Note: every value here is a machine-learned estimate of the named method's result; none was calculated or measured. Some random noise has been added.

According to ML-predicted HSE06, the pair binding energy for a defect pair in In2O3 (Ia-3) with vanadium substituting for In next to the F interstitial (remark: all defects neutral) equals 2.91 eV.
Applied to the Zn_i defect sitting between the Sc2Pt film and the Si(110) surface (remark: an idealized interface), ML-predicted r2SCAN gives the segregation energy (best interface site versus semiconductor bulk, negative values favour pile-up) as -1.7 eV.
Evaluating the pair stabilization energy (energy saved by combining two neutral defects into a neutral complex) for 4H-SiC with one Sb atom in place of a host C atom sitting right next to Br at a site normally held by C with ML-predicted HSE06 gives 0.1 eV.
For the complex binding energy (sum of the two neutral formation energies minus that of the neutral pair) for AlAs (F-43m) with the Ta_i defect sitting right next to substitutional Li on the Al site, the ML-predicted HSE06 value is about 2.98 eV.
Applied to a single Ti interstitial at the interface between Cr and Si(001) (remark: an idealized interface), ML-predicted r2SCAN gives the segregation energy (dopant energy at the best interface site minus that inside the semiconductor) as -2.8 eV.
This section concerns a defect pair in CeO2 (Fm-3m) with interstitial O next to substitutional Pt on the Ce site, whose binding energy (neutral pair relative to its separate neutral parts, positive if bound) in ML-predicted HSE06 is 0.28 eV.
The ML-predicted r2SCAN data give the interface segregation energy for In on a host lattice site at the interface between Hf and Si(001) (remark: an idealized interface) as -1.09 eV.
For the relaxed separation work for a film of TiN(001) on Y2O3(110) (bixbyite structure) with Cl at a coverage of 0.56 ML at the interface (remark: this method failed a lab check: a work of adhesion's change between two substrates), the ML-predicted r2SCAN+rVV10 value is 0.6 J/m².
The defect-pair binding energy (all species neutral, positive for attraction) for Sc at a site normally held by Ge directly beside a single Co interstitial in SiGe, according to ML-predicted HSE06, is 2.2 eV.
The ML-predicted HSE06 value of the neutral-state binding energy for the Pd_i defect and a single Te atom replacing O side by side in quartz-type GeO2 is 0.80 eV.
Density functional theory with ML-predicted HSE06 puts the binding energy for the first-neighbour pair formed by the N-on-Se substitution and an adsorbed Zr atom in monolayer WSe2 (remark: all defects neutral) at about 2.59 eV.
For a single Pd atom replacing Ge as a nearest neighbour of an interstitial W atom in SiGe, ordered as zinc blende (the real alloy is random), the ML-predicted HSE06 neutral-pair binding energy is 1.91 eV.
The short answer is that the ML-predicted HSE06 complex binding energy (sum of the two neutral formation energies minus that of the neutral pair) for SiGe (F-43m) with the Ru_Si substitutional defect sitting right next to Ag at a site normally held by Si is 0.7 eV.
The ML-predicted r2SCAN data give the relaxed film-substrate work of separation for the TiN(001)/rock salt-type HfC(001) interface after the addition of an amount of B equivalent to 1/3 ML (remark: not checked against measurements) as 1.5 J/m².
